Machine-learning estimates, not calculations

ML-r2SCAN+rVV10 predicts that vanadium disilicide (0001) with a Pt3Sn(111) overlayer (remark: this method has passed no lab check, and failed one on pairs that react) has a work of separation W_sep of 3.69 J/m^2.
ML-r2SCAN+rVV10 predicts that I-42d ZnSiAs2(110) on R-3m NaInSe2(10-14) has a work of separation W_sep of 0.53 J/m^2.
ML-r2SCAN+rVV10 gives Al-terminated Ti2AlC(0001) with a platinum(111) overlayer (remark: this method has passed no lab check, and failed one on pairs that react) a work of separation W_sep of 4.92 J/m^2.
ML-r2SCAN+rVV10 predicts that P63/mmc Co(0001) on Fm-3m BaO(100) (remark: this method failed a lab check: work of separation) has a work of separation W_sep of 0.8 J/m^2.
ML-r2SCAN+rVV10 predicts that Cmcm SrSn(001) on Pnma Ir2Si(001) has a work of separation W_sep of 2.09 J/m^2.
ML-r2SCAN+rVV10 predicts that cubic germanium telluride (110) on top of indium arsenide (100) has a work of separation W_sep of 0.52 J/m^2.
ML-r2SCAN+rVV10 predicts that HoRh(110) on top of pentamolybdenum trisilicide (110) has a work of separation W_sep of 3.47 J/m^2.
ML-r2SCAN+rVV10 gives cadmium(0001) on top of PtSn(10-11) a work of separation W_sep of 2 J/m^2.
ML-r2SCAN+rVV10 predicts that Pm-3m PrCd(110) on Cmcm ScGe2(010) has a work of separation W_sep of 2.34 J/m^2.
ML-r2SCAN+rVV10 gives I41/amd YSi2(103) on Pm-3m NbRh3(100) a work of separation W_sep of 4.97 J/m^2.
ML-r2SCAN+rVV10 gives hexagonal cobalt(0001) on top of Mo3B2(110) a work of separation W_sep of 5.66 J/m^2.
ML-r2SCAN+rVV10 predicts that tin(IV) fluoride (001) on top of lanthanum oxysulfide (01-11) has a work of separation W_sep of 0.52 J/m^2.
ML-r2SCAN+rVV10 gives aluminum fluoride (0001) on top of cobalt(II) fluoride (100) a work of separation W_sep of 0.93 J/m^2.
ML-r2SCAN+rVV10 predicts that tantalum ditelluride (20-1) on top of FeAl6(001) has a work of separation W_sep of 0.88 J/m^2.
ML-r2SCAN+rVV10 gives tetragonal lead titanate (210) on top of calcium orthogermanate (100) a work of separation W_sep of 1.41 J/m^2.
ML-r2SCAN+rVV10 gives Pm-3m Ni3Ge(110) on Im-3m Li(111) a work of separation W_sep of 2.75 J/m^2.